Calculated results with some random noise added

With approximate HSE, we obtain for a nearest-neighbor Li_Ga–Sn_Ga pair in beta-Ga2O3 a binding energy (positive if they attract) (Li_Ga(+1) + Sn_Ga(+1) → Li_Ga–Sn_Ga(+2)) of 0.09 eV.
Calculations on Al on Zn's site next to N on O's site in wurtzite ZnO (P63mc) with approximate HSE yield a binding energy (positive if they attract) (Al_Zn(+1) + N_O(-1) → Al_Zn–N_O(0)) of 0.82 eV.
With approximate HSE, we obtain for a nearest-neighbor Sn_Hf–N_i pair in monoclinic HfO2 (remark: N_i can rearrange into a lower defect) a binding energy (positive if they attract) (Sn_Hf(0) + N_i(0) → Sn_Hf–N_i(0)) of 0.49 eV.
With approximate HSE, we obtain for Hf on Al's site next to Zn on Al's site in wurtzite AlN (P63mc) a binding energy (positive if they attract) (Fermi level at mid-gap) of 0.93 eV.
With approximate HSE, we obtain for a nearest-neighbor Cl_O–Si_Zr pair in baddeleyite (ZrO2) (remark: the host may rearrange around Cl_O–Si_Zr(+3)) a binding energy (positive if they attract) (Cl_O(+2) + Si_Zr(+1) → Cl_O–Si_Zr(+3)) of 1.86 eV.
With approximate HSE, we obtain for a nearest-neighbor F_C–P_C pair in 4H-SiC (remark: F_C–P_C(+4) may not be converged) a binding energy (positive if they attract) (F_C(+3) + P_C(+1) → F_C–P_C(+4)) of -0.99 eV.
With approximate HSE, we obtain for a nearest-neighbor N_Se–Nb_W pair in 2H-WSe2 (P6_3/mmc) a binding energy (positive if they attract) (Fermi level at the valence band's top) of 0.45 eV.
Calculations on a nearest-neighbor Al_Zn–V_Ga pair in InGaZnO4 (P2/m) (ordered alloy) with approximate HSE (remark: Al_Zn–v_Ga can rearrange into a lower defect; the host may rearrange around v_Ga(0); v_Ga can rearrange into a lower defect) yield a binding energy (positive if they attract) (between neutral defects) of 2.11 eV.
Calculations on F on O's site next to P on Si's site in ZrSiO4 (I41/amd) with approximate HSE yield a binding energy (positive if they attract) (F_O(+1) + P_Si(+1) → F_O–P_Si(+2)) of -1.17 eV.
Calculations on a nearest-neighbor Ga_In–V_In pair in bixbyite In2O3 (Ia-3) with approximate HSE (remark: Ga_In–v_In(+2) can rearrange into a lower defect; the host may rearrange around Ga_In–v_In(+2); v_In(+2) can rearrange into a lower defect; the host may rearrange around v_In(+2)) yield a binding energy (positive if they attract) (Ga_In(0) + v_In(+2) → Ga_In–v_In(+2)) of 0.48 eV.
With approximate HSE, we obtain for C on Ga's site next to P on N's site in wurtzite GaN (P63mc) (remark: C_Ga–P_N(+1) can rearrange into a lower defect; C_Ga–P_N can rearrange into a lower defect) a binding energy (positive if they attract) (C_Ga(+1) + P_N(0) → C_Ga–P_N(+1)) of 1.25 eV.
Calculations on Ga on Si's site next to interstitial O in zinc-blende SiGe (F-43m) (an ordered alloy) with approximate HSE yield a binding energy (positive if they attract) (Fermi level at mid-gap) of -0.04 eV.